# Learned estimates of DFT results for real and hypothetical materials (not first-principles results)

* Nb3GaMn8 (P1): ML-r2SCAN modulus of rigidity 85 GPa